ML-DFT (r2SCAN) predicts that MgRh2O4 (Fd-3m, cubic) has a phonon free energy at 298 K of 56 meV per atom.